Estimates for ideal, clean interfaces

Formula  Theory  Remark  Result
I-42d CuBS2(101) on R-3c GaF3(01-12)  estimated r2SCAN+rVV10  -  work of interfacial separation 0.65 J m-2
delafossite PtCoO2(01-12)/monoclinic SrBi2O4(100) interface  estimated r2SCAN+rVV10  this method failed a lab check: work of separation  work of interfacial separation 0.67 J m-2
Fm-3m Au(100) on Fd-3m Si(100)  estimated r2SCAN+rVV10  this method failed a lab check: work of separation  work of interfacial separation 2.5 J m-2
hexagonal perovskite Ba5Nb4O15(0001)/antifluorite Li2O(111) interface  estimated r2SCAN+rVV10  -  work of interfacial separation 0.71 J m-2
rhombohedral RbErO2(0001)/A-type Nd2O3(01-11) interface  estimated r2SCAN+rVV10  -  work of interfacial separation 0.24 J m-2
cubic PdCu3(110)/hexagonal PrBr3(10-11) interface  estimated r2SCAN+rVV10  this method failed a lab check: work of separation  work of interfacial separation 0.74 J m-2
tetragonal TiGa3(112)/hexagonal Ru(0001) interface  estimated r2SCAN+rVV10  -  work of interfacial separation 4 J m-2
cubic RuAl(100)/tetragonal Mo3B2(201) interface  estimated r2SCAN+rVV10  -  work of interfacial separation 5.54 J m-2
Al(001)/VB(111)  estimated r2SCAN+rVV10  this method has passed no lab check, and failed one on pairs that react  work of separation (WoS) 3.43 J m-2
monoclinic CoGe(100)/cubic TiC(100) interface  estimated r2SCAN+rVV10  -  work of interfacial separation 2.48 J m-2
orthorhombic Pb2OClF(010)/stannite Ag2ZnSnS4(001) interface  estimated r2SCAN+rVV10  -  work of interfacial separation 0.36 J m-2
cubic Pd13Te3(111)/cubic C(111) interface  estimated r2SCAN+rVV10  this method failed a lab check: work of separation  work of interfacial separation 3.82 J m-2
body-centered tetragonal In(001)/cubic ZnSe(110) interface  estimated r2SCAN+rVV10  this method failed a lab check: work of separation  work of interfacial separation 0.63 J m-2
cubic NiMnSb(110)/orthorhombic ScGe(010) interface  estimated r2SCAN+rVV10  -  work of interfacial separation 2.09 J m-2
rhombohedral AgScO2(01-12)/orthorhombic LaAsTe(101) interface  estimated r2SCAN+rVV10  -  work of interfacial separation 0.87 J m-2
tetragonal TeO2(100)/rhombohedral InF3(01-12) interface  estimated r2SCAN+rVV10  -  work of interfacial separation 0.36 J m-2